* Sb2Te2Se (R-3m): ML-r2SCAN+rVV10 (remark: without LO-TO splitting) highest Γ-point phonon frequency 181 cm-1
* Be<sub>2</sub>Cs<sub>2</sub>Te<sub>2</sub>S (P1): ML-r2SCAN+rVV10 predicted band-gap energy 2.83 eV
* nickel(II) sulfide (11-20) (R3m) covered by tin(100) (I4<sub>1</sub>/amd): ML-r2SCAN+rVV10 (remark: this method failed a lab check) work of separation 1.20 J/m^2
* WMoLu<sub>2</sub>O<sub>6</sub> (Pm-3m): ML-r2SCAN meta-GGA compression modulus 207 GPa
* NiSb2 on AlN(10-10): ML-r2SCAN meta-GGA areal energy density of the interface 2.30 J/m^2
* calcium telluride (100) (Fm-3m) contacted by indium(001) (I4/mmm): ML-r2SCAN+rVV10 with HSE06 band edges (remark: this method failed a lab check) Schottky barrier to the conduction band 0.92 eV
* GaCuLa<sub>2</sub>Se<sub>5</sub> (Cmc2<sub>1</sub>), Zr-on-La substitution, in the growth that favours it most: ML-r2SCAN+rVV10 with HSE06 band edges (remark: further charges may be stable) formation energy ΔE<sub>f</sub> with the Fermi level at the center of the bandgap 1.18 eV
* MoCa<sub>2</sub>H<sub>6</sub> (Fm-3m): ML-r2SCAN meta-GGA (remark: without LO-TO splitting) highest Γ-point phonon frequency 1701 cm-1
* novgorodovaite (Ca<sub>2</sub>(C<sub>2</sub>O<sub>4</sub>)Cl<sub>2</sub>·2H<sub>2</sub>O), F-on-O substitution: ML-DD-RSH-CAM (remark: further charges may be stable) charge-state transition level (0/−) referenced to the VBM 5.20 eV
* GeSbTe glass (atomic ratio Ge:Sb:Te = 35:10:55): ML-r2SCAN+rVV10 (remark: a learned potential made the glass) modulus of elasticity 25.4 GPa
* La<sub>33.3</sub>Ca<sub>8.3</sub>O<sub>58.3</sub> glass: ML-r2SCAN with HSE06's shift (remark: a learned potential made the glass; this method failed a lab check) predicted Tauc optical gap 4.76 eV
* β-Al<sub>0.25</sub>In<sub>0.25</sub>Ga<sub>1.5</sub>O<sub>3</sub>/β-Ga<sub>0.75</sub>Al<sub>1.25</sub>O<sub>3</sub> heterojunction grown on β-Al<sub>0.25</sub>Ga<sub>1.75</sub>O<sub>3</sub>(−201): an ML model of a dielectric-dependent hybrid + SOC (remark: this method failed a lab check) CBO (β-Al<sub>1.25</sub>Ga<sub>0.75</sub>O<sub>3</sub> relative to β-Al<sub>0.25</sub>In<sub>0.25</sub>Ga<sub>1.5</sub>O<sub>3</sub>) 0.95 eV
* Si–Ta–O–N glass (30.5 at.% Si, 4.6 at.% Ta, 50 at.% O and 14.9 at.% N): an ML model of a learned potential volumetric mass density 3.19 g cm⁻³
* Si–Ta–Y–O–N glass (23.34 at.% Si, 13.55 at.% Ta, 0.75 at.% Y, 23.7 at.% O and 38.66 at.% N): ML-r2SCAN meta-GGA (remark: a learned potential made the glass) zero-frequency dielectric constant 12.5
* amorphous SiO<sub>2</sub>/HfO<sub>2</sub> stack with an oxide layer whose cations are 50% dysprosium and 50% lutetium at a combined areal density of 3.6×10¹⁴ cm⁻²: ML-r2SCAN meta-GGA (remark: a learned potential made the glass; this method failed a lab check; the HfO2 is largely crystalline) change in threshold voltage -0.309 V
* iridium(111) on a bixbyite-type indium oxide (110) substrate: ML-r2SCAN+rVV10 with HSE06 band edges Schottky barrier to the conduction band 0.13 eV
* V<sub>4</sub>SnS<sub>8</sub> (R3m): ML-rev-vdW-DF2 enthalpy of formation -0.94 eV per atom
* Li2AlBSe4 (I-4), Se vacancy: ML-r2SCAN with HSE06 band edges (remark: further charges may be stable) charge-state transition level (0/−) referenced to the VBM 2.88 eV
* CsK2SbTeCl10 (I4/mmm): ML-HSE06 hybrid DFT predicted band-gap energy 2.77 eV
* Sr6ScAl(BO3)6 (R-3), Cr on Sr's site: ML-r2SCAN with HSE06 band edges (remark: further charges may be stable) charge-state transition level (+/0) referenced to the VBM 2.86 eV
* YMg3Zr11MnN19 (P-3m1): ML-r2SCAN meta-GGA enthalpy of formation -1.59 eV per atom
* V3Zn2Ag3C2N10 (C2), (101) surface: ML-r2SCAN meta-GGA ionization energy 5.19 eV
* AlAgMg (Cmcm): ML-DFT (PBEsol) resistivity ρ at 300 K 11.4 μΩ cm
* YAu on Si(111), with segregated Pt: ML-r2SCAN with HSE06 band edges (remark: this method failed a lab check) Schottky barrier to the conduction band 0.32 eV